All values below are estimates from a machine-learned model of what the named method would give, not calculations or measurements. Some random noise has been added.

For a system consisting of β-gallia-type Ga₂O₃(010) covered first with 2.9 Al atoms per square nanometre and then with Au(001) (remark: not checked against measurements), the ML-estimated r2SCAN meta-GGA relaxed work of separation (impurity left on the energetically preferred surface) is 1.6 J m-2.
For the work of separation (relaxed, with the impurity staying on whichever surface gives the lower energy) of RuAl(110) on TaB(111) with N at a dose of 5.9e14 cm^-2 between them (remark: this method has passed no lab check, and failed one on pairs that react), ML-estimated r2SCAN+rVV10 yields 3.1 J m-2.
In this work, the interfacial work of separation for TaSi₂(101̄1) covered first with 7.2 atoms of Cl per square nanometre and then with Pb(001) (remark: not checked against measurements) at the ML-estimated r2SCAN meta-GGA level is about 0.1 J m-2.
System: NiAl(110) on Ni₂B(112) with 5.3e14 F atoms per square centimetre where the two meet (remark: this method has passed no lab check, and failed one on pairs that react); functional: ML-estimated r2SCAN+rVV10; relaxed adhesion energy (work per area to split the interface, minimized over which surface keeps the impurity): 1.78 J m-2.
Using ML-estimated r2SCAN meta-GGA, we find that the relaxed work of adhesion for an overlayer of Ir(111) on O-terminated PtCoO₂(0001) with 8.3 atoms/nm² of Cl at the buried interface (remark: not checked against measurements) is 0.1 J m-2.
For Au(111) deposited over 3.0 N atoms per square nanometre on Nb-terminated NbB₂(0001) (remark: this method has passed no lab check, and failed one on pairs that react), the ML-estimated r2SCAN+rVV10 relaxed work of separation is about 2.7 J m-2.
In the case of the Ag(111)/baddeleyite-type HfO₂(001) boundary decorated with an amount of F equivalent to 0.50 ML (remark: not checked against measurements), the relaxed film-substrate work of separation from ML-estimated r2SCAN meta-GGA is about 1.44 J m-2.
For a system consisting of Ag(001) deposited over 2.0 O atoms per square nanometre on CdF₂(111) (remark: not checked against measurements), the ML-estimated r2SCAN meta-GGA relaxed separation work (lower of the values for leaving the impurity on the film or on the substrate) is 0.6 J m-2.
For reference, the ML-estimated r2SCAN meta-GGA work of separation for the Cr(110)-on-LaScO₃(100) interface carrying C at a dose of 8.7e14 cm^-2 (remark: not checked against measurements) is 0.89 J m-2.
Modelling Au(001) on IrO₂(100) with 0.40 ML of Zr trapped beneath the film (remark: this method has passed no lab check, and failed one on pairs that react) with ML-estimated r2SCAN+rVV10, one finds that the interfacial work of separation (both surfaces relaxed, impurity retained by the one that binds it more strongly) is 0.9 J m-2.
For a system consisting of an overlayer of Ir(111) on KCl(001) with C at 2/3 monolayer coverage at the buried interface (remark: this method failed a lab check: a work of adhesion's change between two substrates), the ML-estimated r2SCAN+rVV10 relaxed separation energy per unit area is 0.44 J m-2.
Using ML-estimated r2SCAN+rVV10, we find that the work of separation for the Pd(111)/VB(111) interface with a sheet density of 1.1e15 C atoms per cm² (remark: this method has passed no lab check, and failed one on pairs that react) is 2.8 J m-2.
